1. KTaO3/YLuO3 on Sr0.5Pb0.5Zr0.5Sn0.5O3(001): an ML model of a dielectric-dependent hybrid + SOC (remark: this method failed a lab check) electron barrier from the first layer into the second 2.93 eV